Surrogate-model predictions for possibly hypothetical materials (not calculations):

Cl5 Hg2 Nb1 in I4mm by ML-r2SCAN+rVV10 → N(E_F) 0.18 per eV per atom
Ag1 Sn2 Sr2 Zn1 in P-6m2 by ML-r2SCAN → N(E_F) 0.44 per eV per atom
Sc3Mn3Al6HgCl3 in P4mm by ML-r2SCAN → N(E_F) 0.37 per eV per atom
Pd1 Ru2 Sr3 in P4/mmm by ML-r2SCAN → N(E_F) 0.60 per eV per atom
Fe4Cu9Ni15PtW3 in P4/mmm by ML-r2SCAN → N(E_F) 0.60 per eV per atom
Al2 B3 Cr2 Ga2 Nb1 in Imm2 by ML-r2SCAN → N(E_F) 0.24 per eV per atom
Lu1 Ni4 Zr1 in R3m by ML-r2SCAN → N(E_F) 0.63 per eV per atom
Cd2 Ga1 In8 in Immm by ML-r2SCAN → N(E_F) 0.40 per eV per atom
Fe1 Sb3 Se12 Zr8 in P6mm by ML-r2SCAN+rVV10 → N(E_F) 0.30 per eV per atom
Al1 Co5 Fe4 in P4/mmm by ML-r2SCAN → N(E_F) 0.21 per eV per atom
Ga4 Ir3 Zr1 in P63/m by ML-r2SCAN → N(E_F) 0.35 per eV per atom
Pb3ZnSe4 in P4/mmm by ML-r2SCAN+rVV10 → N(E_F) 0.014 per eV per atom